The numbers that follow are not calculations or measurements: all are machine-learned estimates of what the specified method would give. Some random noise has been added.

We report the surrogate r2SCAN segregation energy (dopant energy at the best interface site minus that inside the semiconductor) for substitutional As placed at the Ru-on-Ge(001) interface (remark: an idealized interface) as -0.9 eV.
For an overlayer of Au(111) on HfO2(-111) (baddeleyite structure) with C at an areal density of 4.6 nm^-2 at the buried interface (remark: not checked against measurements), the work of separation (relaxed, with the impurity staying on whichever surface gives the lower energy) at the surrogate r2SCAN level of theory is about 0.12 J/m².
Density functional theory with surrogate r2SCAN puts the solute segregation energy (energy with the dopant at its preferred interface site less that with it in the semiconductor) for Nb at an interstitial site at the interface of SiGe(110) with an overlayer of Co (remark: an idealized interface) at -2.0 eV.
Q: What is the surrogate r2SCAN segregation energy per dopant atom for an interface between Ta and Ge(111) containing B on a host lattice site (remark: an idealized interface)? A: -1.1 eV.
For reference, the surrogate r2SCAN+rVV10 work of separation (relaxed, with the impurity staying on whichever surface gives the lower energy) for rock salt-type LiF(001) coated with Mo(110), with 7.9 N atoms per square nanometre at the boundary (remark: this method failed a lab check: a work of adhesion's change between two substrates) is 0.4 J/m².
At the surrogate HSE06 level, the capture energy (drop in energy on adding one neutral interstitial to the neutral cluster) for the Si4V cluster in Ge (Fd-3m) with Mo at an interstitial site attached is 4.1 eV.
